I41/amd Sn(101) on P63mc AlN(10-10) was studied in ML-r2SCAN+rVV10 (remark: this method failed a lab check), where its work of separation W_sep equals 1.35 J/m².
YGe (111) on a Cu (110) substrate was studied in ML-r2SCAN+rVV10 (remark: this method failed a lab check), where its work of separation W_sep equals 2.47 J/m².
Within ML-r2SCAN+rVV10, F-43m AlSb(111)B on I-42d CuGaSe2(110), fit 2 (remark: this method failed a lab check) is found to have a work of separation W_sep of 0.77 J/m².
ZrSiSe (001) on a cubic C (111) substrate was studied in ML-r2SCAN+rVV10 (remark: this method failed a lab check), where its work of separation W_sep equals 1.57 J/m².
Within ML-r2SCAN+rVV10, C2/m MgV2O6(10-1) on Fm-3m TiN(100) (remark: this method failed a lab check) is found to have a work of separation W_sep of 1.46 J/m².
LaTe (100) on a TaON (11-1) substrate was studied in ML-r2SCAN+rVV10 (remark: this method failed a lab check), where its work of separation W_sep equals 1.30 J/m².
Within ML-r2SCAN+rVV10, SrHCl (001) on a Cs2HgO2 (001) substrate (remark: this method failed a lab check) is found to have a work of separation W_sep of 0.16 J/m².
Fm-3m PbSe(100) on R-3m NaYS2(0001), fit 4 was studied in ML-r2SCAN+rVV10 (remark: this method failed a lab check), where its work of separation W_sep equals 0.47 J/m².
Hf (10-11) on a Ru (10-11) substrate, lattice match 2 was studied in ML-r2SCAN+rVV10 (remark: this method failed a lab check), where its work of separation W_sep equals 5.71 J/m².
Within ML-r2SCAN+rVV10, MgTe (10-10) on a Nb3Au (100) substrate (remark: this method failed a lab check) is found to have a work of separation W_sep of 1.76 J/m².
Within ML-r2SCAN+rVV10, Ta2N (0001) on a Co2FeSi (100) substrate (remark: this method failed a lab check) is found to have a work of separation W_sep of 6.13 J/m².
Na (110) on an AlB2-type YSi2 (10-10) substrate was studied in ML-r2SCAN+rVV10 (remark: this method failed a lab check), where its work of separation W_sep equals 1.10 J/m².
Pd3Te2 (110) on a Ca3WO6 (001) substrate was studied in ML-r2SCAN+rVV10 (remark: this method failed a lab check), where its work of separation W_sep equals 0.94 J/m².
Within ML-r2SCAN+rVV10, Ti2AlC (0001) on a trigonal GeO2 (10-11) substrate (remark: this method failed a lab check) is found to have a work of separation W_sep of 4.33 J/m².
Within ML-r2SCAN+rVV10, Fm-3m Au(111) on F-43m AlAs(110) (remark: this method failed a lab check) is found to have a work of separation W_sep of 1.27 J/m².
Within ML-r2SCAN+rVV10, VH2 (111) on a Ti2AlN (10-10) substrate, lattice match 4 (remark: this method failed a lab check) is found to have a work of separation W_sep of 1.66 J/m².
Within ML-r2SCAN+rVV10, SnO (001) on a rhombohedral BaTiO3 (11-20) substrate (remark: this method failed a lab check) is found to have a work of separation W_sep of 0.39 J/m².
P63/mmc Ti2AlN(0001) on I-42d AgInTe2(001) was studied in ML-r2SCAN+rVV10 (remark: this method failed a lab check), where its work of separation W_sep equals 2.84 J/m².
Mo3Si (110) on a ZnAl2S4 (110) substrate was studied in ML-r2SCAN+rVV10 (remark: this method failed a lab check), where its work of separation W_sep equals 2.29 J/m².
BaZrO3 (100) on a NbSb2 (20-1) substrate was studied in ML-r2SCAN+rVV10 (remark: this method failed a lab check), where its work of separation W_sep equals 0.65 J/m².
CaF2 (111) on a TaB (111) substrate, lattice match 2 was studied in ML-r2SCAN+rVV10 (remark: this method failed a lab check), where its work of separation W_sep equals 1.00 J/m².
Within ML-r2SCAN+rVV10, LuNbO4 (22-1) on a Mo2GaC (10-10) substrate (remark: this method failed a lab check) is found to have a work of separation W_sep of 1.26 J/m².
MoSi2 (001) on an AgIn5Se8 (001) substrate was studied in ML-r2SCAN+rVV10 (remark: this method failed a lab check), where its work of separation W_sep equals 0.79 J/m².
Co2FeGa (110) on a cubic HfO2 (110) substrate was studied in ML-r2SCAN+rVV10 (remark: this method failed a lab check), where its work of separation W_sep equals 1.65 J/m².
Ti (10-10) on a Ru (0001) substrate was studied in ML-r2SCAN+rVV10 (remark: this method failed a lab check), where its work of separation W_sep equals 5.46 J/m².
Within ML-r2SCAN+rVV10, TiO2 (101) [I41/amd] on a trigonal SiO2 (01-11) substrate (remark: this method failed a lab check) is found to have a work of separation W_sep of 1.76 J/m².
Fm-3m NbN(100) on Pnma HfSi(001) was studied in ML-r2SCAN+rVV10 (remark: this method failed a lab check), where its work of separation W_sep equals 2.24 J/m².
BaTe (100) on a PtSi (101) substrate was studied in ML-r2SCAN+rVV10 (remark: this method failed a lab check), where its work of separation W_sep equals 1.04 J/m².
Within ML-r2SCAN+rVV10, Na2PtO2 (001) on a NiF2 (110) substrate (remark: this method failed a lab check) is found to have a work of separation W_sep of 0.78 J/m².
ZrPtGe (100) on a BaS (100) substrate was studied in ML-r2SCAN+rVV10 (remark: this method failed a lab check), where its work of separation W_sep equals 1.45 J/m².
P63/mmc Ti2AlC(0001) on I-42d CuInSe2(101) was studied in ML-r2SCAN+rVV10 (remark: this method failed a lab check), where its work of separation W_sep equals 3.16 J/m².
Pm-3n Mo3Ga(111) on Fm-3m PbSe(111) was studied in ML-r2SCAN+rVV10 (remark: this method failed a lab check), where its work of separation W_sep equals 2.51 J/m².